Calculated results with some random noise added

baddeleyite-type HfO2, Mg occupying one Hf site and the W-on-Hf substitution on neighbouring sites | approximate HSE06 | energy of the -1/-2 transition above the valence band top: 4.06 eV
wurtzite GaN, Ca on Ga's site next to Mn on Ga's site | approximate HSE06 | energy lowering upon pairing, Ca_Ga(-1) + Mn_Ga(0) → Ca_Ga–Mn_Ga(-1): 0.35 eV
quartz (SiO2) (P3221), Sn at a site normally held by Si in the first coordination shell of a single H interstitial | approximate HSE06 | 0/-1 thermodynamic level (from VBM): 4.34 eV
4H-SiC, substitutional magnesium on the silicon sublattice beside substitutional beryllium on the silicon sublattice | approximate HSE06 | position of the -1/-2 level above the VBM: 1.18 eV